Estimates, from a fitted model

# ML-estimated melting temperature T_m [K]; ML-estimated Debye temperature [K]; ML-estimated bulk modulus B [GPa]
Os<sub>7</sub>Si<sub>3</sub> (P6<sub>3</sub>mc, hexagonal) | 2236 346 330
AsO<sub>4</sub> | 379 243 15
bromine(I) chloride (BrCl) | 219 128 7.5
SrNi<sub>4</sub>Pb<sub>2</sub> | 1194 198 80
GeSnO<sub>3</sub> | 1145 323 28
Cs<sub>3</sub>EuCl<sub>6</sub> | 968 131 15
Sr(SO<sub>3</sub>)<sub>2</sub> | 700 248 23
Hf<sub>5</sub>Zr<sub>2</sub> | 2164 240 100
Cs<sub>8</sub>PbO<sub>6</sub> | 902 140 27
Cs<sub>4</sub>Ni<sub>3</sub>PbF<sub>12</sub> | 1119 252 40
TlEuPSe<sub>4</sub> | 942 149 24
Ge<sub>3</sub>Rh | 1090 347 120